* Sc2Cu3Zn (Pnnm): ML-r²SCAN compression modulus 104 GPa
* Si2BC2N (R-3m): ML-r²SCAN+rVV10 predicted bandgap 1.68 eV
* Co1 Pt9 Sb2 (P4/mmm): ML-r²SCAN predicted bandgap 0.00 eV
* Ga1 K1 O6 Ti2 (C2/c), titanium vacancy: ML-HSE06 (remark: further charges may be stable) trap level Et − Ev (+1/0) 1.77 eV
* Ag2 F8 Pd1 Sn1 (P-1): ML-r²SCAN hole effective mass mh* 6.4 mₑ
* Ru (P63/mmc), dilute Sn solute: ML-r²SCAN heat of solution with respect to the pure elemental solute 0.83 eV
* glassy Te21.3Si6.8Ti4.4Ca1.4O66.2: ML-r²SCAN (remark: a learned potential made the glass) static k value 16.8
* K2 Se5 Sn1 (I4/mcm): ML-r²SCAN+rVV10 isotopically pure average lattice thermal conductivity at 300 K (r2SCAN, BTE) 0.92 W/(m K)
* Al2 Fe3 Y1 (P6/mmm): ML-r²SCAN predicted bandgap 0.00 eV
* Br1 H3 Na4 O3 (P21/m): ML-r²SCAN electronic dielectric constant 2.32
* Cu5 Sn3 (C2/c): ML-r²SCAN plasma frequency 5.77 eV
* titanium diantimonide–4H-SiC(000-1) interface: ML-r²SCAN with HSE06 band edges (remark: this method failed a lab check) Schottky barrier to the conduction band 1.41 eV
* Al1 Ge2 Sr2(111) (C2/m): ML-r²SCAN work function 2.54 eV
* Hg0.6875Zn0.1875Cd0.125Te/InAs1−xSbx (x = 0.125) interface grown on MgTe(001): ML-HSE06 with spin–orbit coupling (remark: this method failed a lab check) VBO (Hg0.6875Zn0.1875Cd0.125Te relative to InAs0.875Sb0.125) 0.01 eV
* N4 Na2 P1 Ta1(102) (I-4): ML-r²SCAN ionization potential 3.74 eV
* Cs2NdHf2ScTe2S12 (P-1): ML-HSE06 (remark: 4f levels left out) predicted bandgap 2.51 eV